Machine-learning estimates, not calculations

1. α-Al2O3 (R-3c), nearest-neighbor pair of a Te_O substitution and an As_Al substitution: estimated HSE06 (remark: shallow levels aren't counted) distance of the -2/-3 level below the conduction band 0.27 eV
2. monoclinic ZrO2 (P21/c), one Mn atom in an interstitial position next to interstitial F: ML-predicted HSE06 (remark: shallow levels aren't counted) ε(+2/+1) − E_V 2.14 eV
3. orthorhombic Si2N2O, interstitial Mn paired with one F atom in place of a host N atom at nearest-neighbour distance: ML-HSE06 binding energy (positive if they attract) (F_N(+2) + Mn_i(+1) → F_N–Mn_i(+3)) -1.27 eV
4. BAs, Mo_B–V_B pair, q = -1, zinc-blende: surrogate r2SCAN rate-limiting migration barrier 3.6 eV